Neural-network predictions for materials that may not exist.

Q: What does ML-r²SCAN+U give for RbB<sub>2</sub>F<sub>7</sub> in C2 (at T = 300 K)?
A: The κ<sub>L</sub> (isotopically pure) is 0.74 W m-1 K-1.

Task: estimate the ML-r²SCAN+rVV10 result for SSiTe<sub>3</sub> in C2.
Answer: isotopically pure average lattice thermal conductivity at 300 K (r2SCAN, BTE) 1.20 W m-1 K-1

Q: What does ML-DFT (r2SCAN) give for Ga<sub>2</sub>Mg<sub>2</sub>O<sub>5</sub> in P2<sub>1</sub>/m (at T = 300 K)?
A: The κ<sub>L</sub> (isotopically pure) is 13.0 W m-1 K-1.

Task: estimate the ML-r²SCAN+U result for ZnGeP<sub>4</sub>O<sub>12</sub> in C2/c (at T = 300 K).
Answer: κ<sub>L</sub> (isotopically pure) 1.03 W m-1 K-1